Q: What does ML-r²SCAN give for a (100)-oriented BeSb₂O₆ surface (P4₃2₁2, No. 96)?
A: The ionization potential is 7.82 eV.

Q: What does ML-r²SCAN give for a (102)-oriented BaCd₂BeO₄ surface (I4̄2m, No. 121)?
A: The ionization potential is 4.62 eV.

Q: What does ML-r²SCAN give for a (010)-oriented ordered Cd₀.₅Mg₀.₅Te surface (Pccn, No. 56)?
A: The ionization potential is 5.92 eV.

Task: estimate the ML-r²SCAN result for a (011̄1)-oriented Sr₅Ta₄O₁₅ surface (P3̄c1, No. 165).
Answer: ionization potential 5.46 eV

Task: estimate the ML-r²SCAN result for a (0001)-oriented Rb₃ScNb₂O₈ surface (P3̄m1, No. 164).
Answer: ionization potential 6.14 eV

Q: What does ML-r²SCAN+rVV10 give for the (011) surface of Gd3Ta2AlTl2P4S18 (P-1)?
A: The ionization potential is 5.88 eV.

Task: estimate the ML-r²SCAN+rVV10 result for the (110) surface of Mg3GeO (Pm-3m).
Answer: ionization potential 2.66 eV

Task: estimate the ML-r²SCAN result for a (111̄)-oriented Na₈Hf₇N₁₂ surface (C2/m, No. 12).
Answer: ionization potential 3.10 eV

Q: What does ML-r²SCAN give for a (001)-oriented CaSnBr₄ surface (C2/m, No. 12)?
A: The ionization potential is 6.59 eV.

Q: What does ML-r²SCAN+rVV10 give for a (011)-oriented RbFeI₃ surface (P2₁/c, No. 14)?
A: The ionization potential is 5.07 eV.

Task: estimate the ML-r²SCAN+U result for a (100)-oriented MgW₂O₄ surface (Fd3̄m, No. 227).
Answer: ionization potential 4.09 eV

Q: What does ML-r²SCAN+rVV10 give for a (0001)-oriented NdInTeO₆ surface (P312, No. 149) (remark: 4f levels left out)?
A: The ionization potential is 5.42 eV.

Q: What does ML-r²SCAN give for a (101̄0)-oriented Tl₂IrF₆ surface (P3̄m1, No. 164)?
A: The ionization potential is 5.56 eV.

Q: What does ML-r²SCAN+rVV10 give for a (022̄1)-oriented CaHf₂Sc₂Ge₂O₁₂ surface (P3̄, No. 147)?
A: The ionization potential is 6.72 eV.

Task: estimate the ML-r²SCAN+rVV10 result for a (010)-oriented ordered Hg₀.₂₅Cd₀.₇₅Te surface (Pmn2₁, No. 31).
Answer: ionization potential 5.41 eV

Q: What does ML-r²SCAN give for the (100) surface of ZnMo2S7 (Pa-3)?
A: The ionization potential is 5.58 eV.

Q: What does ML-r²SCAN+rVV10 give for a (001)-oriented K₂PdAs₄Se₈ surface (P1̄, No. 2)?
A: The ionization potential is 5.01 eV.

Q: What does ML-r²SCAN give for a (110)-oriented In₂GeS surface (I4̄2d, No. 122)?
A: The ionization potential is 5.04 eV.

Task: estimate the ML-r²SCAN result for the (112) surface of CrPaGe2O8 (I-4m2).
Answer: ionization potential 6.42 eV

Q: What does ML-r²SCAN give for a (110)-oriented Cs₂Se₂Te surface (Pmc2₁, No. 26)?
A: The ionization potential is 3.79 eV.

Task: estimate the ML-r²SCAN result for a (010)-oriented HfSi₂₃O₄₈ surface (C2/m, No. 12).
Answer: ionization potential 7.21 eV

Task: estimate the ML-r²SCAN result for a (101̄)-oriented magnesium orthostannate surface (C2/c, No. 15).
Answer: ionization potential 6.15 eV

Q: What does ML-r²SCAN give for a (310)-oriented Cu₅Cd₄S₃O₁₈ surface (C2/c, No. 15)?
A: The ionization potential is 6.35 eV.

Task: estimate the ML-r²SCAN result for a (110)-oriented scandium pyrosilicate surface (C2/c, No. 15).
Answer: ionization potential 7.60 eV

Q: What does ML-r²SCAN give for a (112)-oriented silver(I) permanganate surface (I4₁/a, No. 88)?
A: The ionization potential is 7.36 eV.

Q: What does ML-r²SCAN give for a (102)-oriented Li₂Mg₃₀Zn₈O₃₉ surface (P4̄m2, No. 115)?
A: The ionization potential is 4.76 eV.

Q: What does ML-r²SCAN+U give for a (010)-oriented K₂Ge₃F₈ surface (Cmmm, No. 65)?
A: The ionization potential is 6.01 eV.

Task: estimate the ML-r²SCAN+rVV10 result for a (201̄)-oriented Ga₂Co₂Pb₂S₉ surface (P2₁, No. 4).
Answer: ionization potential 5.23 eV

Task: estimate the ML-r²SCAN+rVV10 result for a (131)-oriented Na₂Ca₂S₃ surface (C2/m, No. 12).
Answer: ionization potential 4.75 eV

Q: What does ML-r²SCAN+rVV10 give for a (0001)-oriented USiS₃ surface (R3̄, No. 148)?
A: The ionization potential is 5.45 eV.

Q: What does ML-r²SCAN+rVV10 give for a (001)-oriented K₃AsTe₃ surface (P2₁/m, No. 11)?
A: The ionization potential is 4.02 eV.

Task: estimate the ML-r²SCAN+rVV10 result for a (101̄)-oriented ZnInAlS₄ surface (P2₁/m, No. 11).
Answer: ionization potential 6.55 eV